Estimates, from a fitted model

For each compound: ML-estimated highest phonon frequency [cm-1]; ML-estimated volume modulus [GPa]; ML-estimated shear modulus [gigapascals]
Ba2MgWS6 [Fm-3m] 457 60 32.0
Tl2BaTe4 165 22 11.0
ZnSe0.92S0.08 276 66 29.1
Zr1.0104Hf0.0097Si0.9709P0.0058V0.0015O4 1007 230 104
CaTb2Fe2O7 676 170 76
CdHf0.3S0.7 277 58 28.0
CoC10I10 1385 12 6.4
CuSe0.1Te1.9Cl 226 33 13.2
NAg4ClO4 1193 42 8.5
silver fluosilicate 777 45 11.5
hexagonal W3CsS3 [P63/m] 444 40 22.3
Li2P6Pb9O25 1135 54 27.7
BrErTe 183 25 14.7
chlorine monofluoride 644 7.7 4.94
AsI5 240 9 5.2
RbC3 2438 24 10.3
CuBaH12C4N4O6 3205 17 9.7
BaTi(GeO3)3 940 100 46.7
Li4.42Cr0.58TeO6 718 90 60
Ca0.87Yb0.13B6 1318 160 86
Cd5ZrLa3 151 53 24.3
InCeO3 583 150 59
RbCuB3O6 1574 45 26.3
Zn0.05Co0.95AuO2.06 697 220 80